# A fitted model's guesses for real and hypothetical materials

- O2 S1 Se1 Zr2 [No. 4], nickel interstitial (Ni_i): ML-r2SCAN+rVV10, against HSE06's band edges deepest defect energy level (above the VBM or below the CBM, whichever is closer) 1.22 eV